Estimated by a model fitted to DFT

crystal & symmetry & case & theory & result \\
\hline
4H-carborundum & - & F–Te complex ($\mathrm{F_{C}}$–$\mathrm{Te_{Si}}$) & ML-estimated DFT-HSE06 & binding energy (positive if they attract) (F_C(0) + Te_Si(0) → F_C–Te_Si(0)) 2.81 eV \\
diamond cubic Si & Fd-3m & interstitial K next to interstitial Mn & ML-DFT-HSE06 & binding energy (positive if they attract) (K_i(+1) + Mn_i(+1) → K_i–Mn_i(+2)) 0.01 eV \\
bixbyite In2O3 & Ia-3 & Si on In's site next to interstitial vanadium (V, which isn't a vacancy) & ML-predicted DFT-HSE06 & binding energy (positive if they attract) (between neutral defects) 0.58 eV \\
hexagonal lanthanum sesquioxide & - & Sn–Na complex ($\mathrm{Sn_{La}}$–$\mathrm{Na_{i}}$) & ML-estimated DFT-HSE06 & binding energy (positive if they attract) (between neutral defects) 2.58 eV \\
HfZrO$_{4}$ (hafnium zirconate) & Pc & Cd–Zn complex ($\mathrm{Cd_{Zr}}$–$\mathrm{Zn_{Hf}}$), an ordered alloy & estimated DFT-HSE06 & binding energy (positive if they attract) (Cd_Zr(-1) + Zn_Hf(0) → Cd_Zr–Zn_Hf(-1)) 0.9 eV \\
ferroelectric orthorhombic hafnium(IV) oxide & - & Br–Mo complex ($\mathrm{Br_{O}}$–$\mathrm{Mo_{Hf}}$) & ML-DFT-HSE06 & binding energy (positive if they attract) (Br_O(+1) + Mo_Hf(+1) → Br_O–Mo_Hf(+2)) 0.16 eV \\
wurtzite gallium mononitride & P6$_{3}$mc & O–Li complex ($\mathrm{O_{N}}$–$\mathrm{Li_{i}}$) & ML-predicted DFT-HSE06 & binding energy (positive if they attract) (Fermi level at the conduction band's bottom) -0.33 eV \\
zinc-blende aluminium arsenide & F$\bar{4}$3m & Ba–K complex ($\mathrm{Ba_{Al}}$–$\mathrm{K_{Al}}$) & ML-DFT-HSE06 & binding energy (positive if they attract) (Ba_Al(-1) + K_Al(-1) → Ba_Al–K_Al(-2)) 0.16 eV \\